* rhombohedral TaMg2AgO6 (R3): ML-r2SCAN+U electron band mass 4.1 m_e
* Ca4TiSn3O12 (P21): ML-r2SCAN electron band mass 1.50 m_e
* monoclinic Rb2YCeTe4 (P2/m): ML-HSE06 electron band mass 5.7 m_e
* monoclinic BaPTe3 (P2_1/c): ML-r2SCAN electron band mass 0.88 m_e
* cubic BaZrF6 (Fm-3m): ML-r2SCAN electron band mass 2.9 m_e
* rhombohedral Ca2RuIn3O8 (R3m): ML-r2SCAN electron band mass 1.09 m_e
* PuI2F (R3m): ML-r2SCAN+rVV10 electron band mass 12.4 m_e
* KRbPu2TlHBr12 (P-1): ML-r2SCAN+rVV10 electron band mass 24.1 m_e